Machine-learning estimates, not calculations

estimated r2SCAN+rVV10 predicts that BaNb₄O₆(100) on an Ir₂Si(001) substrate has a work of separation (WoS) of 3.47 J m-2. estimated r2SCAN+rVV10 gives BaH₂(001) on a Bi₂O₂Se(112) substrate a work of separation (WoS) of 0.92 J m-2.